Machine-learning estimates (not simulated directly).

ML-r²SCAN+rVV10 shifted to the HSE06 gap run on C16H11Cl4KO6 (P-1, #2) finished: direct optical absorption onset E_onset at 10 μm⁻¹ = 4.74 eV
ML-r²SCAN shifted to the HSE06 gap run on Au2Hf7Se11O18 (Fmm2, #42) finished: direct optical absorption onset E_onset at 10 μm⁻¹ = 2.75 eV
ML-r²SCAN shifted to the HSE06 gap + spin-orbit coupling run on TlMgCeCsBr8 (P2_1/c, #14) finished: direct optical absorption onset E_onset at 10 μm⁻¹ = 2.30 eV
ML-r²SCAN+rVV10 shifted to the HSE06 gap run on C10H13N3O7 (P2_1, #4) finished: direct optical absorption onset E_onset at 10 μm⁻¹ = 4.35 eV
ML-r²SCAN shifted to the HSE06 gap run on CeLi2Ag2O4 (C2/m, #12) finished: direct optical absorption onset E_onset at 10 μm⁻¹ = 3.62 eV
ML-r²SCAN shifted to the HSE06 gap run on barium gallate (C2, #5) finished: direct optical absorption onset E_onset at 10 μm⁻¹ = 5.59 eV
ML-r²SCAN shifted to the HSE06 gap run on Ru3Zn7Gd3O19 (Pmmn, #59) finished: direct optical absorption onset E_onset at 10 μm⁻¹ = 2.56 eV
ML-r²SCAN+rVV10 shifted to the HSE06 gap run on CsSbO3 (P6_322, #182) finished: direct optical absorption onset E_onset at 10 μm⁻¹ = 5.44 eV